Surrogate-model predictions

When BaZrO3(110) (Pm-3m) deposited on AcOCl(001) (P4/nmm) is calculated with ML-predicted r²SCAN+rVV10, the interface separation energy is 1.1 J/m2.

When P63/mmc PtSn(10-10) on Cmc21 Bi2GeO5(100) is calculated with ML-predicted r²SCAN+rVV10 (remark: this method failed a lab check: work of separation), the interface separation energy is 1.2 J/m2.

When CoGa3(111) (P42/mnm) deposited on MgB2(10-11) (P6/mmm) is calculated with ML-predicted r²SCAN+rVV10, the interface separation energy is 1.9 J/m2.

We ran ML-predicted r²SCAN+rVV10 on PtAl(100) (P213) deposited on YPd3(111) (Pm-3m) and found that its interface separation energy is 3 J/m2.

We ran ML-predicted r²SCAN+rVV10 on ZrGe(001) (Pnma) deposited on BAs(111)A (F-43m) (remark: this method failed a lab check: work of separation) and found that its interface separation energy is 1.9 J/m2.

When PtSn2(110) (Fm-3m) deposited on TiO(001) (C2/m) is calculated with ML-predicted r²SCAN+rVV10, the interface separation energy is 1.8 J/m2.

We ran ML-predicted r²SCAN+rVV10 on Pm-3m LaSn3(110) on Fm-3m Rb2Te(110) (remark: this method failed a lab check: work of separation) and found that its interface separation energy is 0.5 J/m2.

When Tm(10-10) (P63/mmc) deposited on TaP(101) (I41md) is calculated with ML-predicted r²SCAN+rVV10, the interface separation energy is 4 J/m2.

We ran ML-predicted r²SCAN+rVV10 on Re(10-10) (P63/mmc) deposited on CdSnAs2(110) (I-42d) (remark: this method failed a lab check: work of separation) and found that its interface separation energy is 2.7 J/m2.

We ran ML-predicted r²SCAN+rVV10 on BaAg5(0001) (P6/mmm) deposited on ZrO2(210) (Pca21) (remark: this method failed a lab check: work of separation) and found that its interface separation energy is 1.4 J/m2.

We ran ML-predicted r²SCAN+rVV10 on TbHg(111) (Pm-3m) deposited on NdAlO3(10-11) (R-3c) (remark: this method failed a lab check: work of separation) and found that its interface separation energy is 1.8 J/m2.

When the interface between Os(0001) and Ga2O3(11−20) (corundum type) is calculated with ML-predicted r²SCAN+rVV10 (remark: this method failed a lab check: a work of adhesion's change between two substrates), the work of interfacial separation per unit area is 2.1 J/m2.

We ran ML-predicted r²SCAN+rVV10 on SiSe2(110) (Ibam) deposited on BeSe(110) (F-43m) and found that its interface separation energy is 0.2 J/m2.

We ran ML-predicted r²SCAN+rVV10 on Ir3Si4(100) (Pnma) deposited on AlInP2(001) (P-4m2) [zincblende (100)] (remark: this method failed a lab check: work of separation) and found that its interface separation energy is 2 J/m2.

We ran ML-predicted r²SCAN+rVV10 on C2/c ZrMo2O8(11-1) on C2/c Ta2O5(111) and found that its interface separation energy is 1.2 J/m2.

When PtS2(0001) (P-3m1) deposited on KTbS2(10-11) (R-3m) is calculated with ML-predicted r²SCAN+rVV10, the interface separation energy is 0.2 J/m2.

When Tb(0001) (P63/mmc) deposited on TiH2(112) (I4/mmm) is calculated with ML-predicted r²SCAN+rVV10, the interface separation energy is 2.8 J/m2.

We ran ML-predicted r²SCAN+rVV10 on the interface between La(001) and ZrO2(001) (baddeleyite type) (remark: this method failed a lab check: a work of adhesion's change between two substrates) and found that its work of interfacial separation per unit area is 1.9 J/m2.

When V2AlC(0001) (P63/mmc) deposited on TlAgTe(101) (Pnma) is calculated with ML-predicted r²SCAN+rVV10 (remark: this method failed a lab check: work of separation), the interface separation energy is 2.4 J/m2.

We ran ML-predicted r²SCAN+rVV10 on ThGe(100) (Fm-3m) deposited on AlAs(110) (F-43m) (remark: this method failed a lab check: work of separation) and found that its interface separation energy is 1.1 J/m2.

When Cr2AlC(0001) (P63/mmc) deposited on SrMg2Bi2(0001) (P-3m1) is calculated with ML-predicted r²SCAN+rVV10 (remark: this method failed a lab check: work of separation), the interface separation energy is 2.1 J/m2.

When Al(111) (Fm-3m) deposited on HfSi(001) (Pnma) is calculated with ML-predicted r²SCAN+rVV10, the interface separation energy is 2.2 J/m2.

When MgO(100) (Fm-3m) deposited on ScAuSn(100) (F-43m) is calculated with ML-predicted r²SCAN+rVV10, the interface separation energy is 0.6 J/m2.

When CuAl(11-2) (C2/m) deposited on BaAg2(112) (Imma) is calculated with ML-predicted r²SCAN+rVV10, the interface separation energy is 1.9 J/m2.

When VN(100) (Fm-3m) deposited on NbC(100) (Fm-3m) is calculated with ML-predicted r²SCAN+rVV10, the interface separation energy is 1.5 J/m2.

We ran ML-predicted r²SCAN+rVV10 on the interface between Zn(0001) and X2 oxyorthosilicate-structured Y2SiO5(−111) (remark: this method failed a lab check: a work of adhesion's change between two substrates) and found that its work of interfacial separation per unit area is 0.7 J/m2.

We ran ML-predicted r²SCAN+rVV10 on Ni(111) on VSi-ended V3Si(001) (A15 structure) (remark: this method has passed no lab check, and failed one on pairs that react) and found that its work of interfacial separation per unit area is 4.9 J/m2.

We ran ML-predicted r²SCAN+rVV10 on HoAs(100) (Fm-3m) deposited on ZrO2(001) (P42/nmc) (remark: this method failed a lab check: work of separation) and found that its interface separation energy is 1 J/m2.

When TbZn(100) (Pm-3m) deposited on Nb5N6(10-10) (P63/mcm) is calculated with ML-predicted r²SCAN+rVV10, the interface separation energy is 4.2 J/m2.

We ran ML-predicted r²SCAN+rVV10 on SnF3(100) (Fm-3m) deposited on TmOI(001) (P4/nmm) and found that its interface separation energy is 0.2 J/m2.

When Si(111) (Fd-3m) deposited on Rb2PtCl6(111) (Fm-3m) is calculated with ML-predicted r²SCAN+rVV10, the interface separation energy is 1.2 J/m2.

When BAs(110) (F-43m) deposited on Lu2Si2O7(010) (C2/m) is calculated with ML-predicted r²SCAN+rVV10, the interface separation energy is 0.4 J/m2.